ML estimates for known or invented materials (not simulated directly):

Calculations on a neutral missing Co atom in Sc12Zn3Co4Ni9 in I4mm (Co-rich) with ML-r2SCAN yield an energy of formation of 0.59 eV.
With ML-r2SCAN, we obtain for a neutral missing Cu atom in TlInCu3Ni3O8 in P3m1 (Cu-rich) an energy of formation of 1.30 eV.
Calculations on a neutral Eu vacancy in EuTi2NbV2O10 in R-3m (Eu-rich) with ML-r2SCAN yield an energy of formation of 3.97 eV.
Calculations on a neutral O vacancy in Sc8Sb15O29(AsO4) in Pm (O-rich) with ML-r²SCAN+U yield an energy of formation of 2.28 eV.
Calculations on a neutral C vacancy in Hf3BiC in Cmcm (C-rich) with ML-r2SCAN yield an energy of formation of 2.91 eV.
Calculations on a neutral missing Be atom in NiBe2 in P-3m1 (Be-rich) with ML-r2SCAN yield an energy of formation of 1.43 eV.
Calculations on a neutral missing O atom in Sc3SbO7 in Cmcm (O-rich) with ML-r2SCAN yield an energy of formation of 3.50 eV.
With ML-r2SCAN, we obtain for a neutral missing Si atom in Y5In2Si2 in Cmce (Si-rich) an energy of formation of 2.61 eV.
Calculations on a neutral Al vacancy in Mg7UAl8 in Fm-3m (Al-rich) with ML-r²SCAN+rVV10 yield an energy of formation of 0.90 eV.
Calculations on a neutral Fe vacancy in ScFeGa in Amm2 (Fe-rich) with ML-r2SCAN yield an energy of formation of 1.50 eV.
With ML-r2SCAN, we obtain for a neutral missing Sr atom in Sr2Sc2(B2O5)(BO3)2 in P-1 (Sr-rich) an energy of formation of 10.57 eV.
Calculations on a neutral missing S atom in RbTlS3 in Cmc21 (S-rich) with ML-r2SCAN yield an energy of formation of 0.27 eV.
Calculations on a neutral missing O atom in PdThO4 in P2/c (O-rich) with ML-r2SCAN yield an energy of formation of 2.02 eV.
With ML-r²SCAN+rVV10, we obtain for a neutral missing Te atom in MgMn3Te4 in P-43m (Te-rich) an energy of formation of 3.87 eV.
With ML-r²SCAN+rVV10, we obtain for a neutral missing P atom in CaP7 in P21/c (P-rich) an energy of formation of 1.10 eV.
With ML-r2SCAN, we obtain for a neutral missing Mg atom in NiMg3Se6 in P-31c (Mg-rich) an energy of formation of 3.94 eV.
With ML-r2SCAN, we obtain for a neutral missing H atom in Sn15CH64 in P1 (H-rich) an energy of formation of 0.32 eV.
With ML-r2SCAN, we obtain for a neutral Cu vacancy in CsCuTe2 in C2/m (Cu-rich) an energy of formation of 0.51 eV.
With ML-r2SCAN, we obtain for a neutral Mg vacancy in MgSnO3 in Pnma (Mg-rich) an energy of formation of 9.36 eV.
Calculations on a neutral missing Ge atom in Os2GeSi2 in Pbcn (Ge-rich) with ML-r2SCAN yield an energy of formation of 3.16 eV.
Calculations on a neutral Pd vacancy in HfZrPd4F16 in C2/m (Pd-rich) with ML-r2SCAN yield an energy of formation of 2.27 eV.
With ML-r2SCAN, we obtain for a neutral missing Zn atom in Ta3Zn2N in P4132 (Zn-rich) an energy of formation of 2.49 eV.
With ML-r2SCAN, we obtain for a neutral missing Ta atom in Y3TaO7 in P-1 (Ta-rich) an energy of formation of 16.34 eV.
Calculations on a neutral missing Y atom in Y4CoGa12 in Im-3m (Y-rich) with ML-r2SCAN yield an energy of formation of 3.20 eV.